Ge₁₋ₓSnₓ (x = 0.09375)/In₀.₃₁₂₅Al₀.₆₈₇₅As₀.₀₆₂₅P₀.₉₃₇₅ heterojunction, coherently strained to (001)-oriented GaAs / ML-HSE06 + SOC (remark: this method failed a lab check) / VBM of Ge₀.₉₀₆₂₅Sn₀.₀₉₃₇₅ relative to In₀.₃₁₂₅Al₀.₆₈₇₅As₀.₀₆₂₅P₀.₉₃₇₅ 1.56 eV
Si₁₋ₓGeₓ (x = 0.84375)/Si₁₋ₓGeₓ (x = 0.1875) heterojunction, coherently strained to (110)-oriented Ge / ML-HSE06 + SOC (remark: this method failed a lab check) / VBM of Si₀.₁₅₆₂₅Ge₀.₈₄₃₇₅ relative to Si₀.₈₁₂₅Ge₀.₁₈₇₅ 0.37 eV
HgₓMg₁₋ₓSe (x = 0.6875)/Zn₀.₃₇₅Cd₀.₅Mg₀.₁₂₅Se heterojunction, coherently strained to (001)-oriented InP / ML-HSE06 + SOC (remark: this method failed a lab check) / VBM of Hg₀.₆₈₇₅Mg₀.₃₁₂₅Se relative to Zn₀.₃₇₅Cd₀.₅Mg₀.₁₂₅Se 0.36 eV
ZnₓCd₁₋ₓS (x = 0.3125)/Al₀.₇₅Ga₀.₂₅As₀.₈₁₂₅P₀.₁₈₇₅ heterojunction, coherently strained to (001)-oriented GaAs / ML-HSE06 + SOC (remark: this method failed a lab check) / VBM of Zn₀.₃₁₂₅Cd₀.₆₈₇₅S relative to Al₀.₇₅Ga₀.₂₅As₀.₈₁₂₅P₀.₁₈₇₅ -1.08 eV
Si0.75Ge0.25/AlAs0.75Sb0.25 on Si0.75Ge0.25(001) / ML-HSE06 + SOC (remark: this method failed a lab check) / VBM of Si₀.₇₅Ge₀.₂₅ relative to AlAs₀.₇₅Sb₀.₂₅ -0.14 eV
Si0.21875Ge0.78125/Si0.875Ge0.125 on Ge(110) / ML-HSE06 + SOC (remark: this method failed a lab check) / VBM of Si₀.₂₁₈₇₅Ge₀.₇₈₁₂₅ relative to Si₀.₈₇₅Ge₀.₁₂₅ 0.35 eV
GaAs₁₋ₓPₓ (x = 0.5)/AlAs₁₋ₓPₓ (x = 0.6875) heterojunction, coherently strained to (001)-oriented GaP / ML-HSE06 + SOC (remark: this method failed a lab check) / VBM of GaAs₀.₅P₀.₅ relative to AlAs₀.₃₁₂₅P₀.₆₈₇₅ 0.72 eV
In0.25Ga0.75As0.6875Sb0.3125/In0.625Al0.375As0.5625P0.4375 on InP(001) / ML-HSE06 + SOC (remark: this method failed a lab check) / VBM of In₀.₂₅Ga₀.₇₅As₀.₆₈₇₅Sb₀.₃₁₂₅ relative to In₀.₆₂₅Al₀.₃₇₅As₀.₅₆₂₅P₀.₄₃₇₅ 0.67 eV
InₓGa₁₋ₓP (x = 0.3125)/AlₓGa₁₋ₓP (x = 0.3125) heterojunction, coherently strained to (001)-oriented GaAs / ML-HSE06 + SOC (remark: this method failed a lab check) / VBM of In₀.₃₁₂₅Ga₀.₆₈₇₅P relative to Al₀.₃₁₂₅Ga₀.₆₈₇₅P 0.06 eV
InₓGa₁₋ₓSb (x = 0.125)/In₀.₅₆₂₅Al₀.₁₂₅Ga₀.₃₁₂₅As₀.₅Sb₀.₅ heterojunction, coherently strained to (110)-oriented InAs₀.₇₅P₀.₂₅ / ML-HSE06 + SOC (remark: this method failed a lab check) / VBM of In₀.₁₂₅Ga₀.₈₇₅Sb relative to In₀.₅₆₂₅Al₀.₁₂₅Ga₀.₃₁₂₅As₀.₅Sb₀.₅ 0.38 eV
Ge/GaAs₁₋ₓPₓ (x = 0.125) heterojunction, coherently strained to (001)-oriented GaAs / ML-HSE06 + SOC (remark: this method failed a lab check) / VBM of Ge relative to GaAs₀.₈₇₅P₀.₁₂₅ 0.61 eV
Si₁₋ₓGeₓ (x = 0.84375)/AlₓGa₁₋ₓAs (x = 0.4375) heterojunction, coherently strained to (110)-oriented Ge / ML-HSE06 + SOC (remark: this method failed a lab check) / VBM of Si₀.₁₅₆₂₅Ge₀.₈₄₃₇₅ relative to Al₀.₄₃₇₅Ga₀.₅₆₂₅As 0.78 eV
In₀.₃₁₂₅Ga₀.₆₈₇₅As₀.₄₃₇₅P₀.₅₆₂₅/GaAs heterojunction, coherently strained to (001)-oriented GaAs / ML-HSE06 + SOC (remark: this method failed a lab check) / VBM of In₀.₃₁₂₅Ga₀.₆₈₇₅As₀.₄₃₇₅P₀.₅₆₂₅ relative to GaAs -0.20 eV
In₀.₅₆₂₅Ga₀.₄₃₇₅As₀.₀₆₂₅Sb₀.₉₃₇₅/AlSb heterojunction, coherently strained to (001)-oriented GaSb / ML-HSE06 + SOC (remark: this method failed a lab check) / VBM of In₀.₅₆₂₅Ga₀.₄₃₇₅As₀.₀₆₂₅Sb₀.₉₃₇₅ relative to AlSb 0.58 eV
AlSb/AlₓGa₁₋ₓAs (x = 0.875) heterojunction, coherently strained to (110)-oriented GaSb / ML-HSE06 + SOC (remark: this method failed a lab check) / VBM of AlSb relative to Al₀.₈₇₅Ga₀.₁₂₅As 0.42 eV
CdSe₁₋ₓTeₓ (x = 0.75)/HgₓMg₁₋ₓTe (x = 0.5625) heterojunction, coherently strained to (001)-oriented CdTe / ML-HSE06 + SOC (remark: this method failed a lab check) / VBM of CdSe₀.₂₅Te₀.₇₅ relative to Hg₀.₅₆₂₅Mg₀.₄₃₇₅Te -0.07 eV
GaAs₁₋ₓSbₓ (x = 0.625)/In₀.₄₃₇₅Al₀.₅₆₂₅As₀.₃₇₅P₀.₆₂₅ heterojunction, coherently strained to (001)-oriented In₀.₅Al₀.₅As / ML-HSE06 + SOC (remark: this method failed a lab check) / VBM of GaAs₀.₃₇₅Sb₀.₆₂₅ relative to In₀.₄₃₇₅Al₀.₅₆₂₅As₀.₃₇₅P₀.₆₂₅ 0.98 eV
AlₓGa₁₋ₓAs (x = 0.1875)/InₓAl₁₋ₓAs (x = 0.25) heterojunction, coherently strained to (001)-oriented In₀.₂₅Al₀.₇₅As / ML-HSE06 + SOC (remark: this method failed a lab check) / VBM of Al₀.₁₈₇₅Ga₀.₈₁₂₅As relative to In₀.₂₅Al₀.₇₅As 0.38 eV
AlP0.75Sb0.25/AlAs0.25P0.75 on GaAs(001) / ML-HSE06 + SOC (remark: this method failed a lab check) / VBM of AlP₀.₇₅Sb₀.₂₅ relative to AlAs₀.₂₅P₀.₇₅ 0.49 eV
AlAs0.9375Sb0.0625/Si0.5Ge0.5 on InP(001) / ML-HSE06 + SOC (remark: this method failed a lab check) / VBM of AlAs₀.₉₃₇₅Sb₀.₀₆₂₅ relative to Si₀.₅Ge₀.₅ -0.69 eV
AlₓGa₁₋ₓSb (x = 0.625)/In₀.₀₆₂₅Al₀.₇₅Ga₀.₁₈₇₅As heterojunction, coherently strained to (110)-oriented CdSe / ML-HSE06 + SOC (remark: this method failed a lab check) / VBM of Al₀.₆₂₅Ga₀.₃₇₅Sb relative to In₀.₀₆₂₅Al₀.₇₅Ga₀.₁₈₇₅As 0.55 eV
Zn0.1875Cd0.8125Se/InAs on GaAs(110) / ML-HSE06 + SOC (remark: this method failed a lab check) / VBM of Zn₀.₁₈₇₅Cd₀.₈₁₂₅Se relative to InAs -0.95 eV
MgS0.5625Te0.4375/Hg0.4375Cd0.5625S0.5625Se0.4375 on CdSe0.875Te0.125(001) / ML-HSE06 + SOC (remark: this method failed a lab check) / VBM of MgS₀.₅₆₂₅Te₀.₄₃₇₅ relative to Hg₀.₄₃₇₅Cd₀.₅₆₂₅S₀.₅₆₂₅Se₀.₄₃₇₅ -0.07 eV
CdS0.625Se0.375/In0.8125Al0.1875As0.25P0.75 on ZnTe(001) / ML-HSE06 + SOC (remark: this method failed a lab check) / VBM of CdS₀.₆₂₅Se₀.₃₇₅ relative to In₀.₈₁₂₅Al₀.₁₈₇₅As₀.₂₅P₀.₇₅ -0.75 eV
In₀.₅Al₀.₃₇₅Ga₀.₁₂₅As/In₀.₁₈₇₅Al₀.₈₁₂₅As₀.₅₆₂₅Sb₀.₄₃₇₅ heterojunction, coherently strained to (001)-oriented GaSb / ML-HSE06 + SOC (remark: this method failed a lab check) / VBM of In₀.₅Al₀.₃₇₅Ga₀.₁₂₅As relative to In₀.₁₈₇₅Al₀.₈₁₂₅As₀.₅₆₂₅Sb₀.₄₃₇₅ -0.08 eV
In0.75Al0.25As/Al0.1875Ga0.8125Sb on Zn0.25Cd0.75Se(001) / ML-HSE06 + SOC (remark: this method failed a lab check) / VBM of In₀.₇₅Al₀.₂₅As relative to Al₀.₁₈₇₅Ga₀.₈₁₂₅Sb -0.80 eV
Zn₀.₄₃₇₅Mg₀.₅₆₂₅S₀.₈₇₅Se₀.₁₂₅/Al₀.₅₆₂₅Ga₀.₄₃₇₅As₀.₇₅P₀.₂₅ heterojunction, coherently strained to (001)-oriented InP / ML-HSE06 + SOC (remark: this method failed a lab check) / VBM of Zn₀.₄₃₇₅Mg₀.₅₆₂₅S₀.₈₇₅Se₀.₁₂₅ relative to Al₀.₅₆₂₅Ga₀.₄₃₇₅As₀.₇₅P₀.₂₅ -1.50 eV
In0.375Al0.25Ga0.375Sb/InAs on GaSb(001) / ML-HSE06 + SOC (remark: this method failed a lab check) / VBM of In₀.₃₇₅Al₀.₂₅Ga₀.₃₇₅Sb relative to InAs 0.62 eV
HgₓMg₁₋ₓS (x = 0.0625)/AlₓGa₁₋ₓAs (x = 0.1875) heterojunction, coherently strained to (110)-oriented Ge / ML-HSE06 + SOC (remark: this method failed a lab check) / VBM of Hg₀.₀₆₂₅Mg₀.₉₃₇₅S relative to Al₀.₁₈₇₅Ga₀.₈₁₂₅As -2.23 eV
In₀.₃₁₂₅Ga₀.₆₈₇₅As₀.₂₅Sb₀.₇₅/In₀.₀₆₂₅Al₀.₅Ga₀.₄₃₇₅Sb heterojunction, coherently strained to (001)-oriented InP / ML-HSE06 + SOC (remark: this method failed a lab check) / VBM of In₀.₃₁₂₅Ga₀.₆₈₇₅As₀.₂₅Sb₀.₇₅ relative to In₀.₀₆₂₅Al₀.₅Ga₀.₄₃₇₅Sb 0.09 eV
In₀.₆₂₅Ga₀.₃₇₅As₀.₉₃₇₅P₀.₀₆₂₅/AlₓGa₁₋ₓSb (x = 0.75) heterojunction, coherently strained to (001)-oriented GaSb / ML-HSE06 + SOC (remark: this method failed a lab check) / VBM of In₀.₆₂₅Ga₀.₃₇₅As₀.₉₃₇₅P₀.₀₆₂₅ relative to Al₀.₇₅Ga₀.₂₅Sb -0.16 eV
InₓAl₁₋ₓAs (x = 0.8125)/AlAs₁₋ₓPₓ (x = 0.3125) heterojunction, coherently strained to (001)-oriented Al₀.₅₆₂₅Ga₀.₄₃₇₅P / ML-HSE06 + SOC (remark: this method failed a lab check) / VBM of In₀.₈₁₂₅Al₀.₁₈₇₅As relative to AlAs₀.₆₈₇₅P₀.₃₁₂₅ 0.94 eV